Estimates for ideal, clean interfaces

| Compound | Method | Work of separation [J m⁻²] |
|---|---|---|
| Nb3Sn(110) covered by TiGa3(112) | ML-r2SCAN+rVV10 | 4.2 |